Rough figures, taken from calculations and perturbed at random

corundum alumina, Zr_i migration, charge state +2
functional: approximate r2SCAN
migration barrier height along [0 0 1]: 3.32 eV

rhombohedral lithium tantalate, Br_i migration, charge state +1
functional: approximate HSE06
migration barrier height along [1 2 -1]: 1.73 eV

ZrSiO4 (I41/amd), Al migration by the interstitial mechanism, zircon-type, charge +3
functional: approximate HSE06
migration barrier height along [0 0 1]: 0.98 eV

hexagonal lanthanum oxide, Co_i migration, charge state +1, unpaired electrons: 2
functional: approximate HSE06
E_m in the (0 0 1) plane: 0.83 eV

ZnSe (F-43m), Sn migration by the vacancy mechanism, zinc-blende, on Zn's site, paired with a vacancy of Zn, charge 0
functional: approximate HSE06
3D migration barrier: 1.37 eV

α-quartz germanium dioxide, Fe_i migration, charge state +2, unpaired electrons: 4
functional: approximate r2SCAN
migration barrier height along [0 0 1]: 0.04 eV

polar orthorhombic hafnium oxide, C_i migration, charge state +4
functional: approximate r2SCAN
migration barrier height along [0 0 1]: 0.85 eV

Y2O3 (Ia-3), In migration by the interstitial mechanism, bixbyite, charge +3
functional: approximate r2SCAN
3D migration barrier: 1.37 eV